Neural-network predictions (not simulated directly)

an ML model of a dielectric-dependent hybrid + spin-orbit coupling run on KSb0.75Nb0.25O3/Ca0.5Ba0.5HfO3 heterojunction on a (001) LaScO3 substrate (remark: this method failed a lab check) finished: valence band step from Ba0.5Ca0.5HfO3 to KNb0.25Sb0.75O3 = 0.06 eV
an ML model of a dielectric-dependent hybrid + spin-orbit coupling run on β-Al1.25In0.25Ga0.5O3/β-AlGa0.5In0.5O3 heterojunction on a (001) β-Al1.5In0.5O3 substrate (remark: this method failed a lab check) finished: valence band step from β-AlIn0.5Ga0.5O3 to β-Al1.25In0.25Ga0.5O3 = -0.26 eV
an ML model of a dielectric-dependent hybrid + spin-orbit coupling run on KTaO3/Pb0.5Ca0.5SnO3 heterojunction on a (001) PbTiO3 substrate (remark: this method failed a lab check) finished: valence band step from Ca0.5Pb0.5SnO3 to KTaO3 = -0.95 eV
an ML model of a dielectric-dependent hybrid + spin-orbit coupling run on PbTi0.75Zr0.25O3/SrSn0.25Hf0.75O3 heterojunction on a (001) KNbO3 substrate (remark: this method failed a lab check) finished: valence band step from SrHf0.75Sn0.25O3 to PbZr0.25Ti0.75O3 = 1.53 eV